Learned estimates of DFT results (not calculations)

Ca₆Zn₂N (Fm-3m, no. 225); ML-DFT (r2SCAN); longitudinal sound speed: 4.70 km/s